| Compound | Symmetry | Case | Method | Result |
|---|---|---|---|---|
| Ag$_2$In$_7$Sr$_3$ | R$\bar{3}$m | (20$\bar{2}$5) surface | ML-r2SCAN | work function Φ 3.38 eV |
| Ba5Ga3Al2Sn | P-6m2 | - | ML-r2SCAN | E$_{form}$ -0.54 eV/atom |
| B$_2$H$_8$KTl | R$\bar{3}$m | - | ML-HSE06 | ε$_∞$ 2.78 |
| SrCa2VSi2O9 | C2 | at 300 K | ML-r2SCAN+U | lattice thermal conductivity without isotope scattering 3.04 W m⁻¹ K⁻¹ |